Estimates, from a fitted model

Columns: ML-estimated band gap [electron-volts]; ML-estimated compression modulus [GPa]
Li3MgMnN3 | 1.27 84
P₂Ga | 1.30 71
Ba₃Ta₂S₄O₁₆ | 4.45 51
SnPt2O6 | 1.95 244
Sr₂ZnMo₀.₉Nb₀.₁O₆ | 2.74 138
Ba₂.₉₄Sr₀.₀₆Nb₂O₈ | 5.21 69
La1.63In0.37O3 | 4.65 124
Bi₂K₃P₃S₁₂ | 2.04 19.3
Ba₁.₇₆₄H₂.₅₂₉I₀.₂Br₀.₈ | 3.08 27.9
Mo₂W₂Al₂O₁₃ (space group P1̄, No. 2) | 1.51 171
Sm₂SrS₄ (space group Pnma, No. 62) | 2.82 64
Sn₀.₄Ge₀.₆O₂ (space group P4₂/mnm, No. 136) | 4.04 230
Co0.92Zn0.08Ta2O5.85N0.1 | 3.06 205
Sm3.6Nd0.4I6O | 1.18 25.1
SnHg₂Br₂ | 1.93 22.7
Ca₂CuAs₂O₈ | 3.06 74
Li₇RbGe₂O₈ | 5.75 65
AlAs₀.₉₈P₀.₀₂ | 2.17 74
CdNa₆Se₄ | 2.52 27.6
SnGeSe₃ | 1.55 21.0
Cr₂.₈₅As₀.₁₅S₄ (space group Fd3̄m, No. 227) | 0.98 80
BiGe₂NaO₆ | 3.47 65
Li₀.₉₉Cu₀.₀₁Na₃TiS₄ | 2.76 26.0
Zn₀.₉₁Mn₀.₀₉Te | 2.29 48.2